crystal; symmetry; functional; B0 [GPa]
AuSn2As; R-3m; ML-r2SCAN; 75